| Crystal | Theory | Remark | Predicted E_Tauc [eV] |
|---|---|---|---|
| silicon yttrium oxynitride glass (Si₀.₇₈Y₀.₂₂O₁.₀₆₆N₀.₅₄₉) | ML-r2SCAN with HSE06's shift | a learned potential made the glass; this method failed a lab check | 5.01 |
| Y₀.₉₃P₀.₀₇Ox glass | ML-r2SCAN with HSE06's shift | a learned potential made the glass; this method failed a lab check | 5.23 |
| silicon boron strontium oxynitride glass (Si₀.₅₃B₀.₃₅Sr₀.₁₂O₁.₂₈₃N₀.₂₈₂) | ML-r2SCAN with HSE06's shift | a learned potential made the glass; this method failed a lab check | 5.76 |
| Si₀.₅₁Ti₀.₃₇Zn₀.₁₂Ox glass | ML-r2SCAN with HSE06's shift | a learned potential made the glass; this method failed a lab check | 4.55 |
| La₀.₄₇Ba₀.₂₈Si₀.₂₅Ox glass | ML-r2SCAN with HSE06's shift | a learned potential made the glass; this method failed a lab check | 5.24 |
| Ta₀.₇₅Zr₀.₂₁Ga₀.₀₄Ox glass | ML-r2SCAN with HSE06's shift | a learned potential made the glass; this method failed a lab check | 4.72 |
| amorphous Zr55Mg45 oxide | ML-r2SCAN with HSE06's shift | a learned potential made the glass; this method failed a lab check | 5.31 |
| S₀.₇₄As₀.₂₆ glass | ML-r2SCAN with HSE06's shift | a learned potential made the glass; this method failed a lab check | 2.21 |